Estimated by a model fitted to DFT

We ran ML-HSE06 on a H interstitial adjacent to a Fe interstitial (H_i–Fe_i) in monoclinic HfO2 and found that its binding energy (positive if they attract) (Fermi level at the conduction band's bottom) is -0.01 eV. When vanadium (V, which isn't a vacancy) on C's site next to interstitial Cr in 4H-SiC [P63mc] is calculated with estimated HSE06, the binding energy (positive if they attract) (vanadium_C(+1) + Cr_i(+1) → vanadium_C–Cr_i(+2)) is 0.47 eV. We ran ML-predicted HSE06 on a K interstitial adjacent to a Mg-for-Ga substitution (K_i–Mg_Ga) in wurtzite GaN and found that its binding energy (positive if they attract) (between neutral defects) is 3.74 eV. We ran surrogate HSE06 on Cd on Al's site next to interstitial Na in theta-Al2O3 [C2/m] and found that its binding energy (positive if they attract) (between neutral defects) is 6.34 eV. We ran ML-predicted HSE06 on an As interstitial adjacent to a Sn-for-Ga substitution (As_i–Sn_Ga) in ZB GaAs and found that its binding energy (positive if they attract) (Sn_Ga(+1) + As_i(0) → Sn_Ga–As_i(+1)) is 0.04 eV.